* P-3m1 TiSe2(0001) on Cmcm Zr3AlN(021): ML-r²SCAN+rVV10 (remark: this method failed a lab check) work of separation (WoS) 2.1 J/m²
* CuPd(110) on Al-ended Ta2AlC(0001) (211 MAX structure): ML-r²SCAN+rVV10 (remark: this method failed a lab check) interfacial cleavage energy 4.1 J/m²
* amorphous SiO2/HfO2 with a dipole layer of Ti oxide: ML-r2SCAN (remark: a learned potential made the glass; this method failed a lab check; the HfO2 is largely crystalline) Vt shift -0.09 V
* rhombohedral rubidium sodium aluminum fluoride RbNa2AlF6 [#146]: ML-r2SCAN (remark: without LO-TO splitting) top zone-centre optical mode 596 cm^-1
* interface between CoAl(110) and Ti-terminated Ti5Si3(10−11): ML-r²SCAN+rVV10 (remark: this method failed a lab check) interfacial cleavage energy 3.5 J/m²
* amorphous La23.9Si13.1Al2.8O48.2N12: an ML model of a learned potential mass per unit volume 5.2 g cm⁻³
* Mg3Mn2O8 [Cmce]: ML-HSE06 estimated band gap 3.3 eV
* InxAl1−xAs (x = 0.375)/InxAl1−xAs (x = 0.625) heterojunction, strained to InP (001): ML-HSE06+SOC (remark: this method failed a lab check) conduction band offset ΔEc (positive if lower in the first layer) -0.3 eV